Machine-learning estimates for real and hypothetical materials (not first-principles results)

Formula, Symmetry, Theory, Formation energy per atom [eV per atom]
U8NbOs2Tc, Pmmm, ML-r²SCAN+rVV10, -0.1